Calculated results with some random noise added

With approximate HSE06, we obtain for the Al_Si substitutional defect paired with a single Al atom replacing Si at nearest-neighbour distance in alpha-quartz SiO2 (P3221) a reaction energy gain for Al_Si(0) + Al_Si(0) → Al_Si–Al_Si(0) of 0.33 eV.

Calculations on a complex of a Ta_Hf substitution and Zr on the Hf site in polar orthorhombic HfO2 (Pca21) with approximate HSE06 yield a pair binding energy at total charge 0 of 0.1 eV.

Calculations on a nearest-neighbor pair of an extra, interstitial H atom and Ga replacing an Al atom in α-Al2O3 with approximate HSE06 (remark: some electrons of Ga_Al–H_i(-2) may be the host's own) yield a fixed-charge binding energy for Ga_Al(-1) + H_i(-1) → Ga_Al–H_i(-2) of 0.48 eV.

With approximate HSE06, we obtain for zinc in place of one indium atom next to interstitial hydrogen in zinc-blende InP (F-43m) a binding energy of the neutral pair of 2.29 eV.

With approximate HSE06, we obtain for the O vacancy beside substitutional N on the O sublattice in Hf0.5Zr0.5O2 in hafnia's polar orthorhombic form, with Hf and Zr in alternate (001) planes (remark: a level of N_O–v_O may be missing) an energy gain upon N_O(-1) + v_O(+2) → N_O–v_O(+1) of 0.72 eV.

Calculations on the Be_Ga-V_O pair in β-Ga2O3 (C2/m) with approximate HSE06 yield a charge-conserving binding energy for Be_Ga(-1) + v_O(+2) → Be_Ga–v_O(+1) of 2.3 eV.

Calculations on the P_Si substitutional defect in the first coordination shell of the H_i defect in 3C-SiC with approximate HSE06 yield a binding energy, neutral complex from neutral partners of 1.39 eV.

Calculations on the H interstitial directly beside S substituting for As in zinc-blende GaAs with approximate HSE06 yield a complex binding energy for total charge 0 of 1.14 eV.